Properties predicted by machine learning for known or invented materials.

When Y3Pt4Sn4 (space group Immm) is calculated with ML-DFT-r2SCAN, the interband part of Im ε(ω) at a photon energy of 0.5 eV is 45.5. When Sr3Ga2InZn (space group Imm2) is calculated with ML-DFT-r2SCAN, the interband part of Im ε(ω) at a photon energy of 0.5 eV is 24.1. We ran ML-DFT-r2SCAN on Au6Zn8Si (space group #148) and found that its interband part of Im ε(ω) at a photon energy of 0.5 eV is 79. When LaZr6Zn4 (space group #187) is calculated with ML-DFT-r2SCAN, the interband part of Im ε(ω) at a photon energy of 0.5 eV is 76. We ran ML-DFT-r2SCAN on ScGeGaAl4 (space group #123) and found that its interband part of Im ε(ω) at a photon energy of 0.5 eV is 77. When ZrAgMn2 (space group P4/mmm) is calculated with ML-DFT-r2SCAN, the interband part of Im ε(ω) at a photon energy of 0.5 eV is 40.9. We ran ML-DFT-r2SCAN on Ba4Mg3Sc2Ga4Au (space group #25) and found that its interband part of Im ε(ω) at a photon energy of 0.5 eV is 40.3. When FeIrGe2 (space group #31) is calculated with ML-DFT-r2SCAN, the interband part of Im ε(ω) at a photon energy of 0.5 eV is 33.7. We ran ML-DFT-r2SCAN on Sc4BSe3 (space group #139) and found that its interband part of Im ε(ω) at a photon energy of 0.5 eV is 7.3. We ran ML-DFT-r2SCAN on Sr2PdAgN (space group #123) and found that its interband part of Im ε(ω) at a photon energy of 0.5 eV is 23.3. We ran ML-DFT-r2SCAN on Al2Ir2Sn (space group #136) and found that its interband part of Im ε(ω) at a photon energy of 0.5 eV is 53. We ran ML-DFT-r2SCAN on Th3Mg5Nb2Ni20 (space group P321) and found that its interband part of Im ε(ω) at a photon energy of 0.5 eV is 76. We ran ML-DFT-r2SCAN on CuGe2Sb2Pd4 (space group #12) and found that its interband part of Im ε(ω) at a photon energy of 0.5 eV is 87. When PdZnAuAl (space group #160) is calculated with ML-DFT-r2SCAN, the interband part of Im ε(ω) at a photon energy of 0.5 eV is 34.5. We ran ML-r2SCAN+rVV10 on ordered AlSb0.8As0.2 (space group #139) and found that its interband part of Im ε(ω) at a photon energy of 0.5 eV is 6.0. We ran ML-DFT-r2SCAN on Al3Si2Sn4Ge3 (space group #44) and found that its interband part of Im ε(ω) at a photon energy of 0.5 eV is 6.8.